Estimates for ideal, clean interfaces

[ML-estimated r2SCAN+rVV10] P-6m2 ZrTe(10-10) on P-6m2 MoC(10-10): work of separation = 0.65 J/m²
[ML-estimated r2SCAN+rVV10] hexagonal V2AlC(0001) with a C15 ZrW2(110) overlayer: work of separation = 4.81 J/m²
[ML-estimated r2SCAN+rVV10] orthorhombic La3TaO7(110) with an orthorhombic YF3(101) overlayer: work of separation = 1.16 J/m²
[ML-estimated r2SCAN+rVV10] cubic K2SnCl6(100) with a cubic CoAl(100) overlayer (remark: this method failed a lab check: work of separation): work of separation = 0.57 J/m²
[ML-estimated r2SCAN+rVV10] spinel ZnCr2O4(110) with a hexagonal WC(10-10) overlayer (remark: this method failed a lab check: work of separation): work of separation = 1.46 J/m²
[ML-estimated r2SCAN+rVV10] rock-salt NdTe(100) with a tetragonal HfSiS(001) overlayer: work of separation = 0.72 J/m²
[ML-estimated r2SCAN+rVV10] cubic ZnSe(110) with a cubic RbF(100) overlayer: work of separation = 0.2 J/m²
[ML-estimated r2SCAN+rVV10] antifluorite K2S(110) with a monoclinic HfSe3(001) overlayer: work of separation = 0.42 J/m²
[ML-estimated r2SCAN+rVV10] AlB2-type ThNi2(10-11) with an orthorhombic YGe3(010) overlayer: work of separation = 3.03 J/m²
[ML-estimated r2SCAN+rVV10] orthorhombic Y3Ge5(001) with a rock-salt TbAs(100) overlayer: work of separation = 1.2 J/m²
[ML-estimated r2SCAN+rVV10] orthorhombic VB(111) with an orthorhombic NiSi(001) overlayer: work of separation = 3.92 J/m²
[ML-estimated r2SCAN+rVV10] hexagonal MnBi(10-10) with a β-W(110) overlayer: work of separation = 2.96 J/m²
[ML-estimated r2SCAN+rVV10] tetragonal ThOS(001) with an antifluorite Rh2P(110) overlayer (remark: this method failed a lab check: work of separation): work of separation = 1.21 J/m²
[ML-estimated r2SCAN+rVV10] tetragonal Mo5Si3(101) with a NaTl-type LiGa(110) overlayer: work of separation = 2.56 J/m²
[ML-estimated r2SCAN+rVV10] fcc Al(110) with an orthorhombic ScGe2(010) overlayer: work of separation = 2.15 J/m²
[ML-estimated r2SCAN+rVV10] P3121 Te(10-10) on Pnma ThSe2(100): work of separation = 0.21 J/m²